Approximate values from a learned model for possibly hypothetical materials (not simulated directly)

| Compound | Method | Interface energy [J/m2] |
|---|---|---|
| InAlAs$_{2}$ (110) with a ZrNi overlayer | ML-DFT-r2SCAN | 0.0 |